Approximate values from a learned model for materials that may not exist (not simulated directly)

We ran ML-r²SCAN on monoclinic Pd5Ag (Cm) and found that its lowest plasma frequency is 4.18 eV. We ran ML-r²SCAN on orthorhombic HfReAl (Pnma) and found that its lowest plasma frequency is 2.67 eV. When Ti3Mn2Pd (P41) is calculated with ML-r²SCAN, the lowest plasma frequency is 2.27 eV. We ran ML-r²SCAN on rhombohedral Mg2Sc3Cu8Au (R3m) and found that its lowest plasma frequency is 3.54 eV. When rhombohedral Rh4SiPt2 (R-3m) is calculated with ML-r²SCAN, the lowest plasma frequency is 4.17 eV. When tetragonal Pd2Pt6Ga (P42/mnm) is calculated with ML-r²SCAN, the lowest plasma frequency is 4.26 eV. We ran ML-r²SCAN on orthorhombic TaW3Ag4 (Pmmm) and found that its lowest plasma frequency is 3.09 eV. We ran ML-r2SCAN+rVV10 on GaSn2 (Cm) and found that its lowest plasma frequency is 7.65 eV. We ran ML-r²SCAN on HfSiAs (Pnma) and found that its lowest plasma frequency is 2.50 eV. We ran ML-r²SCAN on ZnIrSi (P-6m2) and found that its lowest plasma frequency is 4.51 eV. When tetragonal NiCdO4 (I41md) is calculated with ML-r2SCAN+U, the lowest plasma frequency is 1.05 eV. We ran ML-r²SCAN on monoclinic Ca2Au2Zn3 (C2/m) and found that its lowest plasma frequency is 3.96 eV. We ran ML-r2SCAN+rVV10 on tetragonal HfNb2Se2 (I4/mmm) and found that its lowest plasma frequency is 2.01 eV. When orthorhombic LaAuZn2Ge (Imm2) is calculated with ML-r²SCAN, the lowest plasma frequency is 4.67 eV. When BaPd5P2 (Immm) is calculated with ML-r²SCAN, the lowest plasma frequency is 2.67 eV. When tetragonal Sr5Co2Ge (I4/mcm) is calculated with ML-r²SCAN, the lowest plasma frequency is 0.89 eV. We ran ML-r²SCAN on triclinic La6In2AgPd4Ru5 (P1) and found that its lowest plasma frequency is 1.83 eV. We ran ML-r²SCAN on trigonal NiCo3Ag2 (P-3m1) and found that its lowest plasma frequency is 5.47 eV. We ran ML-r2SCAN+U on tetragonal Ba2MgRuO6 (I4/mmm) and found that its lowest plasma frequency is 1.14 eV. When monoclinic Ti6NbMn2 (C2/m) is calculated with ML-r²SCAN, the lowest plasma frequency is 2.35 eV. We ran ML-r²SCAN on orthorhombic RuRh5 (Cmmm) and found that its lowest plasma frequency is 7.09 eV. When tetragonal Hf2Ir5ZnSn2 (P4/mbm) is calculated with ML-r²SCAN, the lowest plasma frequency is 1.85 eV. We ran ML-r²SCAN on tetragonal Fe4SiZn4 (I4/mmm) and found that its lowest plasma frequency is 4.72 eV. We ran ML-r²SCAN on La2Mg2Ga (R3m) and found that its lowest plasma frequency is 2.13 eV.